Estimates from a network trained on simulations for real and hypothetical materials (not calculations).

ML-r²SCAN gives Pb3Mg3(SeO6)(PO4)2 (P321) a maximum longitudinal piezoelectric voltage coefficient g33* of 85 mV m/N.
ML-r²SCAN with HSE06's shift predicts that non-crystalline lanthanum hafnium aluminum silicon oxynitride (La0.74Hf0.15Al0.08Si0.03O0.914N0.45) (remark: a learned potential made the glass; this method failed a lab check) has a RI at 633 nm of 2.275.
ML-r²SCAN+rVV10 gives hexagonal Sr5P3H (P63/mcm) a valence-band hole effective mass within the ab plane of 0.47 m_0.
ML-r²SCAN gives trigonal Zn3AuY2 (P3m1) an interband ε2 at 1 eV of 38.5.
ML-r²SCAN+rVV10 gives orthorhombic W2Ho3Si3C (Pmm2) a density ρ of 10.1 g/cm^3.
ML-r²SCAN predicts that tetragonal Bi2SrBa2O6 (I4/mmm) (evaluated at temperature T = 300 K) has a heat capacity at constant volume (Cv) of 1.95 MJ/(m³ K).
ML-r²SCAN predicts that orthorhombic AlAgMg (Imma) has a quasi-static Q_LSPR (−ε1/ε2) at 633 nm of 0.62.
ML-r²SCAN gives rhombohedral VLuC2 (R-3m) an interband ε2 at 0.5 eV of 33.2.